Estimated by a model fitted to DFT

ML-estimated r2SCAN+rVV10 run on TaRuSb(100) deposited on AgAlSe2(101) finished: interface separation energy = 1.56 J/m^2
ML-estimated r2SCAN+rVV10 run on K2PtCl4(001) deposited on BeS(100) finished: interface separation energy = 0.55 J/m^2
ML-estimated r2SCAN+rVV10 run on YGe3(010) deposited on Ta2GaC(0001) finished: interface separation energy = 4.72 J/m^2
ML-estimated r2SCAN+rVV10 run on P6/mmm TiB2(10-12) on Fm-3m Ag(110) finished: interface separation energy = 2.54 J/m^2
ML-estimated r2SCAN+rVV10 run on P6/mmm TiB2(10-12) on I4/mmm Pt2Si(101) finished: interface separation energy = 3.5 J/m^2
ML-estimated r2SCAN+rVV10 run on GaAs(110) deposited on CdO(100) finished: interface separation energy = 0.68 J/m^2
ML-estimated r2SCAN+rVV10 run on HfSi2(021) deposited on LaMg3(110) finished: interface separation energy = 2.53 J/m^2
ML-estimated r2SCAN+rVV10 run on MoB(001) deposited on K3Bi(10-11) (remark: this method failed a lab check: work of separation) finished: interface separation energy = 0.93 J/m^2